CuMnTh (P6$_3$mc, no. 186) / ML-r2SCAN / cohesive energy of the solid: 4.5 eV/atom
TaMo7Se16 (P-6m2) / ML-r²SCAN+rVV10 / cohesive energy of the solid: 4.7 eV/atom
CaSrCs$_2$Br$_6$ (P2$_1$/c, no. 14) / ML-r²SCAN+rVV10 / cohesive energy of the solid: 3.7 eV/atom
InIr$_5$Ba$_3$ (P-3m1, no. 164) / ML-r2SCAN / cohesive energy of the solid: 5.2 eV/atom